Surrogate-model predictions

{"formula": "hexagonal ZrNi3(0001)/orthorhombic KCuO2(110) stack", "xc": "ML-predicted r²SCAN+rVV10", "remark": "this method failed a lab check: work of separation", "work of separation [J/m²]": 2.39}
{"formula": "cubic ZrN(100)/rutile-type IrO2(100) stack", "xc": "ML-predicted r²SCAN+rVV10", "work of separation [J/m²]": 3.95}
{"formula": "I4/mmm SrO2(001) on Fd-3m C(110)", "xc": "ML-predicted r²SCAN+rVV10", "work of separation [J/m²]": 0.52}
{"formula": "Fm-3m Pt(100) on P6/mmm NdGa2(10-11)", "xc": "ML-predicted r²SCAN+rVV10", "work of separation [J/m²]": 4.42}
{"formula": "hexagonal TaB2(10-12)/hexagonal close-packed Os(10-10) stack", "xc": "ML-predicted r²SCAN+rVV10", "work of separation [J/m²]": 4.77}
{"formula": "P63/mcm Hf5Ge3(10-10) on P4/mbm Hf3Ge2(100)", "xc": "ML-predicted r²SCAN+rVV10", "work of separation [J/m²]": 3.46}
{"formula": "orthorhombic RuB2(110)/tetragonal Nb3Si2(110) stack", "xc": "ML-predicted r²SCAN+rVV10", "work of separation [J/m²]": 4.41}
{"formula": "cubic ZnTe(110)/half-Heusler HoNiSb(110) stack", "xc": "ML-predicted r²SCAN+rVV10", "work of separation [J/m²]": 1.52}
{"formula": "Ba(110) on ZrO2(210) (polar orthorhombic hafnia structure)", "xc": "ML-predicted r²SCAN+rVV10", "remark": "this method failed a lab check: a work of adhesion's change between two substrates", "work of separation [J/m²]": 1.26}
{"formula": "bct In(110)/hexagonal BaNiO3(11-20) stack", "xc": "ML-predicted r²SCAN+rVV10", "remark": "this method failed a lab check: work of separation", "work of separation [J/m²]": 1.43}
{"formula": "orthorhombic NaAlF4(010)/tetragonal MgF2(110) stack", "xc": "ML-predicted r²SCAN+rVV10", "work of separation [J/m²]": 0.34}
{"formula": "orthorhombic CsPbBr3(010)/trigonal SrZn2As2(10-11) stack", "xc": "ML-predicted r²SCAN+rVV10", "work of separation [J/m²]": 0.55}
{"formula": "Fd-3m TiW(111) [bcc (111)] on I4/mmm TiGa3(001)", "xc": "ML-predicted r²SCAN+rVV10", "work of separation [J/m²]": 3.72}
{"formula": "body-centered cubic Nb(110)/tetragonal InGaP2(112) [zincblende (110)] stack", "xc": "ML-predicted r²SCAN+rVV10", "remark": "this method failed a lab check: work of separation", "work of separation [J/m²]": 2.79}
{"formula": "tetragonal PdHg(101)/cubic HoTe(100) stack", "xc": "ML-predicted r²SCAN+rVV10", "work of separation [J/m²]": 1.67}
{"formula": "Pnma SrZrO3(001) on F-43m TiCoSb(110)", "xc": "ML-predicted r²SCAN+rVV10", "work of separation [J/m²]": 2.18}